Neural-network predictions for real and hypothetical materials (not calculations):

Crystal & Symmetry & Functional & Lowest plasmon frequency [eV] \\
\hline
orthorhombic Ga$_{6}$Ni$_{6}$La & Immm, No. 71 & ML-r2SCAN meta-GGA & 15.0 \\
La2Mg3Zn4 & P4/nmm & ML-r2SCAN meta-GGA & 11.7 \\
triclinic BiZnSb & P$\bar{1}$, No. 2 & ML-r²SCAN+rVV10 & 13.8 \\
orthorhombic AuMgZr$_{2}$N & Cmme, No. 67 & ML-r2SCAN meta-GGA & 13.7 \\
tetragonal Re$_{2}$Pt$_{2}$Nb & P4/nmm, No. 129 & ML-r2SCAN meta-GGA & 13.7 \\
orthorhombic Ga$_{2}$InNi & Cmcm, No. 63 & ML-r2SCAN meta-GGA & 14.1 \\
HfRh2 & Cmmm & ML-r2SCAN meta-GGA & 11.2 \\
tetragonal Sn$_{4}$PdIr$_{3}$Ca$_{2}$ & P$\bar{4}$m2, No. 115 & ML-r2SCAN meta-GGA & 13.7 \\
orthorhombic Ni$_{2}$SrLa$_{2}$ & Cmmm, No. 65 & ML-r2SCAN meta-GGA & 9.7 \\
Ra2LaAg3O6 & P-3m1 & ML-r2SCAN meta-GGA & 0.8 \\
Co3CrS4 & P-43m & ML-r2SCAN meta-GGA & 17.7 \\
hexagonal CuPt$_{7}$Ge$_{2}$ & P$\bar{6}$, No. 174 & ML-r2SCAN meta-GGA & 20.4 \\
tetragonal Al$_{6}$ZnCuY$_{2}$ & P4mm, No. 99 & ML-r2SCAN meta-GGA & 14.4 \\
trigonal Bi$_{2}$SnNiCuZr & P3, No. 143 & ML-r2SCAN meta-GGA & 14.7 \\
tetragonal ZnTh$_{4}$Si$_{7}$ & I$\bar{4}$m2, No. 119 & ML-r2SCAN meta-GGA & 15.8 \\
cubic ZnCuPtMg & F$\bar{4}$3m, No. 216 & ML-r2SCAN meta-GGA & 13.6 \\
rhombohedral Al$_{4}$O$_{2}$Au & R$\bar{3}$m, No. 166 & ML-r2SCAN meta-GGA & 11.8 \\
tetragonal Y$_{10}$Zn$_{3}$Cu$_{5}$Sb$_{3}$Ru$_{3}$Au$_{8}$ & P$\bar{4}$2m, No. 111 & ML-r2SCAN meta-GGA & 13.2 \\
ScWSi & Pbcm & ML-r2SCAN meta-GGA & 19.2 \\
Ta7Mo5 & P63mc & ML-r2SCAN meta-GGA & 18.0 \\
cubic Ag$_{16}$Ba$_{7}$Ti$_{6}$ & Fm$\bar{3}$m, No. 225 & ML-r2SCAN meta-GGA & 8.8 \\
monoclinic Pd$_{2}$GeGa & P2$_{1}$/m, No. 11 & ML-r2SCAN meta-GGA & 15.9 \\
monoclinic Al$_{3}$Ir$_{2}$Ca$_{4}$ & C2/m, No. 12 & ML-r2SCAN meta-GGA & 12.5 \\
trigonal Ti$_{2}$TaSi$_{3}$B$_{3}$ & P$\bar{3}$m1, No. 164 & ML-r2SCAN meta-GGA & 20.8 \\
orthorhombic Co$_{5}$SrAs$_{3}$ & Cmcm, No. 63 & ML-r2SCAN meta-GGA & 17.5 \\
rhombohedral Cu$_{9}$ZrLa$_{2}$ & R$\bar{3}$m, No. 166 & ML-r2SCAN meta-GGA & 12.2 \\
monoclinic La$_{3}$H$_{2}$In$_{2}$ & C2/m, No. 12 & ML-r2SCAN meta-GGA & 11.6 \\
rhombohedral GaIr$_{3}$Sc$_{2}$ & R$\bar{3}$m, No. 166 & ML-r2SCAN meta-GGA & 15.3 \\
CeAl8Fe2Ge2Ir12 & Immm & ML-r2SCAN meta-GGA & 21.1 \\
tetragonal Rh$_{2}$KP$_{2}$ & I4/mmm, No. 139 & ML-r2SCAN meta-GGA & 13.4 \\
orthorhombic Rh$_{2}$RuY$_{5}$ & Pbam, No. 55 & ML-r2SCAN meta-GGA & 11.4 \\
tetragonal Mg$_{2}$Sr$_{2}$Sn & P4/mbm, No. 127 & ML-r2SCAN meta-GGA & 10.1 \\